ML-r²SCAN gives largely disordered AlW on amorphous hafnium oxide (remark: a learned potential made the glass) a unrelaxed work of separation of 2.73 J/m².
ML-r²SCAN predicts that Tc3Ti on amorphous hafnium silicate (remark: a learned potential made the glass) has a unrelaxed work of separation of 1.99 J/m².
ML-r²SCAN predicts that Ni3Ba on amorphous zirconia (remark: a learned potential made the glass) has a unrelaxed work of separation of 1.94 J/m².
ML-r²SCAN predicts that Fe3Sn on amorphous HfO2 (remark: a learned potential made the glass) has a unrelaxed work of separation of 0.47 J/m².
ML-r²SCAN predicts that crystalline Os3Tc on amorphous HfO2 (remark: a learned potential made the glass) has a unrelaxed work of separation of 1.85 J/m².
ML-r²SCAN gives largely disordered AgAl on amorphous hafnium silicate, with 7 O/nm² at the interface (remark: a learned potential made the glass) a unrelaxed work of separation of 2.90 J/m².
ML-r²SCAN predicts that Ru3Hf on amorphous ZrO2 (remark: a learned potential made the glass) has a unrelaxed work of separation of 3.05 J/m².
ML-r²SCAN predicts that ZnAl on amorphous alumina (remark: a learned potential made the glass) has a unrelaxed work of separation of 1.39 J/m².